{"compound": "Ni₂LuSbO₆", "space_group": "R-3, rhombohedral", "method": "ML-r2SCAN shifted to the HSE06 gap", "ordinary refractive index at 589 nm": 2.02}
{"compound": "MnZn2Ga2P4", "space_group": "P3121", "method": "ML-r2SCAN+rVV10 shifted to the HSE06 gap", "ordinary refractive index at 589 nm": 3.84}
{"compound": "La₃AlSnS₇ (lanthanum aluminum tin sulfide)", "space_group": "P6₃, hexagonal", "method": "ML-r2SCAN shifted to the HSE06 gap", "ordinary refractive index at 589 nm": 2.79}
{"compound": "La₃Y₂At₂I₃O₅", "space_group": "R-3m, rhombohedral", "method": "ML-r2SCAN+rVV10 shifted to the HSE06 gap", "ordinary refractive index at 589 nm": 2.27}
{"compound": "CuB₂O₄", "space_group": "P4₂/mcm, tetragonal", "method": "ML-r2SCAN+U shifted to the HSE06 gap", "ordinary refractive index at 589 nm": 1.82}
{"compound": "In₂S₅ (indium sulfide)", "space_group": "I4/m, tetragonal", "method": "ML-r2SCAN+rVV10 shifted to the HSE06 gap", "ordinary refractive index at 589 nm": 2.98}
{"compound": "TlFr₂PdF₅ (thallium francium palladium fluoride)", "space_group": "P4/mbm, tetragonal", "method": "ML-r2SCAN shifted to the HSE06 gap", "ordinary refractive index at 589 nm": 1.72}
{"compound": "AgYS₂ (silver yttrium sulfide)", "space_group": "R-3m, rhombohedral", "method": "ML-r2SCAN+rVV10 shifted to the HSE06 gap", "ordinary refractive index at 589 nm": 2.55}
{"compound": "Cu₃MnCo₃O₈ (copper manganese cobalt oxide)", "space_group": "R-3m, rhombohedral", "method": "ML-r2SCAN+U shifted to the HSE06 gap", "ordinary refractive index at 589 nm": 2.99}
{"compound": "ordered Cs₀.₅Na₁.₅KSb", "space_group": "P3m1, trigonal", "method": "ML-r2SCAN+rVV10 shifted to the HSE06 gap", "ordinary refractive index at 589 nm": 3.36}
{"compound": "Sr3HfSnO7", "space_group": "I4mm", "method": "ML-r2SCAN+U shifted to the HSE06 gap", "ordinary refractive index at 589 nm": 1.90}
{"compound": "NaH₂I₃", "space_group": "P6₃/mmc, hexagonal", "method": "ML-r2SCAN+U+rVV10 shifted to the HSE06 gap", "ordinary refractive index at 589 nm": 1.85}
{"compound": "SrRuF6", "space_group": "R-3", "method": "ML-r2SCAN+U shifted to the HSE06 gap", "ordinary refractive index at 589 nm": 1.58}
{"compound": "BaZr(YO₃)₂", "space_group": "R-3, rhombohedral", "method": "ML-r2SCAN shifted to the HSE06 gap", "ordinary refractive index at 589 nm": 1.93}
{"compound": "Sr3Y2Se6", "space_group": "R-3m", "method": "ML-r2SCAN shifted to the HSE06 gap + spin-orbit coupling", "ordinary refractive index at 589 nm": 2.49}
{"compound": "KMg₄Sb₂As", "space_group": "P4/mmm, tetragonal", "method": "ML-r2SCAN+rVV10 shifted to the HSE06 gap", "ordinary refractive index at 589 nm": 3.33}
{"compound": "Ba2HfSe2Te2", "space_group": "I4/mmm", "method": "ML-r2SCAN+rVV10 shifted to the HSE06 gap", "ordinary refractive index at 589 nm": 3.29}
{"compound": "Li2O2", "space_group": "P-62m", "method": "ML-r2SCAN shifted to the HSE06 gap", "ordinary refractive index at 589 nm": 1.51}
{"compound": "CsTlMgF₄ (cesium thallium magnesium fluoride)", "space_group": "I4mm, tetragonal", "method": "ML-r2SCAN shifted to the HSE06 gap", "ordinary refractive index at 589 nm": 1.72}
{"compound": "Rb₃CuTe₂ (rubidium copper telluride)", "space_group": "R-3c, rhombohedral", "method": "ML-r2SCAN+rVV10 shifted to the HSE06 gap", "ordinary refractive index at 589 nm": 1.92}
{"compound": "BaP", "space_group": "P-62m", "method": "ML-r2SCAN+rVV10 shifted to the HSE06 gap", "ordinary refractive index at 589 nm": 2.89}
{"compound": "Zn₂FeAl₃O₈ (zinc iron aluminum oxide)", "space_group": "R-3m, rhombohedral", "method": "ML-r2SCAN+U shifted to the HSE06 gap", "ordinary refractive index at 589 nm": 1.88}
{"compound": "Mg2PbO4", "space_group": "R-3", "method": "ML-r2SCAN+U shifted to the HSE06 gap", "ordinary refractive index at 589 nm": 1.95}
{"compound": "RbCaYBr₆ (rubidium calcium yttrium bromide)", "space_group": "P-31c, trigonal", "method": "ML-r2SCAN+rVV10 shifted to the HSE06 gap", "ordinary refractive index at 589 nm": 1.75}
{"compound": "CsGdSe₂ (cesium gadolinium selenide)", "space_group": "R-3m, rhombohedral", "method": "ML-r2SCAN+rVV10 shifted to the HSE06 gap", "ordinary refractive index at 589 nm": 2.49}
{"compound": "FrK₂TlI₆ (francium potassium thallium iodide)", "space_group": "R-3, rhombohedral", "method": "ML-r2SCAN+rVV10 shifted to the HSE06 gap", "ordinary refractive index at 589 nm": 2.24}
{"compound": "K2Pb(SeO3)2", "space_group": "R-3m", "method": "ML-r2SCAN shifted to the HSE06 gap + spin-orbit coupling", "ordinary refractive index at 589 nm": 1.97}
{"compound": "GdLu(AsO4)2", "space_group": "R-3c", "method": "ML-r2SCAN shifted to the HSE06 gap", "ordinary refractive index at 589 nm": 1.79}
{"compound": "LaAgSe₂ (lanthanum silver selenide)", "space_group": "R-3m, rhombohedral", "method": "ML-r2SCAN+rVV10 shifted to the HSE06 gap", "ordinary refractive index at 589 nm": 2.97}
{"compound": "LiEuLu2Pd2O9", "space_group": "P-4m2", "method": "ML-r2SCAN shifted to the HSE06 gap", "ordinary refractive index at 589 nm": 2.45}
{"compound": "RbGeSbBr6", "space_group": "P312", "method": "ML-r2SCAN shifted to the HSE06 gap + spin-orbit coupling", "ordinary refractive index at 589 nm": 2.30}
{"compound": "SrCa2N2", "space_group": "P-3m1", "method": "ML-r2SCAN shifted to the HSE06 gap", "ordinary refractive index at 589 nm": 2.46}